Task: estimate the ML-r²SCAN with HSE06's shift result for amorphous Li66Si34 oxynitride with 33% N (remark: a learned potential made the glass; this method failed a lab check).
Answer: predicted band gap energy by the Tauc method 5.04 eV

Q: What does ML-r2SCAN give for the cesium ruthenium hydride CsRuH4 [#15]?
A: The effective mass of electrons is 2.67 m₀.

Task: estimate the ML-DD-RSH-CAM result for strontium-site copper (CuSr) in strontium calcium oxide SrCa2O3 [#164] (remark: further charges may be stable).
Answer: acceptor ionization energy (0/-1) 3.86 eV

Task: estimate the ML-r2SCAN result for Br-doped Co at 700 K.
Answer: grain boundary segregation free energy -1.20 eV

Task: estimate the ML-r²SCAN+rVV10 with HSE06 band edges result for P42/mnm RuO2(100) on Pcca BiGaO3(100), fit 3 (remark: this method failed a lab check).
Answer: Schottky barrier Φn 1.15 eV

Q: What does ML-HSE06 with spin–orbit coupling give for the junction between Ga0.75In0.25N and ZnO on a (10−10) In0.3125Al0.25Ga0.4375N substrate (remark: this method failed a lab check)?
A: The valence band lineup (first layer measured from the second layer) is 0.14 eV.

Task: estimate the ML-r2SCAN result for amorphous Hf–Co–Ni alloy (44 at.% Hf, 29 at.% Co and 27 at.% Ni) (remark: a learned potential made the glass).
Answer: formation energy E_f -0.22 eV per atom

Task: estimate the ML-r²SCAN with HSE06 band edges result for gallium-site ruthenium (RuGa) in tetragonal double perovskite Sr2GaSbO6 (under the most favorable growth conditions for the defect) (remark: further charges may be stable).
Answer: formation energy for EF in the middle of the band gap -0.36 eV

Task: estimate the ML-r²SCAN+U result for CaNiH3BP2O10 [#15].
Answer: incompressibility 87 GPa

Q: What does ML-r2SCAN give for Ba3Sr2Au [Immm]?
A: The plasma energy is 2.02 eV.

Q: What does ML-r²SCAN+rVV10 give for amorphous Si54P18Ba17Na11 oxide (remark: a learned potential made the glass)?
A: The formation energy E_f is -2.90 eV per atom.

Q: What does an ML model of a learned potential give for a-Si0.5Sc0.4Mg0.1Ox?
A: The specific mass is 2.90 g/cc.

Q: What does ML-r²SCAN+rVV10 give for P42/n Ag4SiO4(110) on Pm-3m HoTl(111) (remark: this method failed a lab check)?
A: The work per unit area to separate the interface into two free surfaces is 3.81 J/m².

Q: What does ML-r2SCAN give for RbSm(CO3)2 [#15]?
A: The hole mass is 4.1 m₀.

Task: estimate the ML-r2SCAN result for calcium zirconium sulfide [#62].
Answer: ε(0) 40.6

Task: estimate the ML-HSE06 result for a-Ga–Ge–As–Se–S (6 at.% Ga, 8 at.% Ge, 19 at.% As, 23 at.% Se and 44 at.% S) (remark: a learned potential made the glass).
Answer: predicted band gap excluding tail states 2.49 eV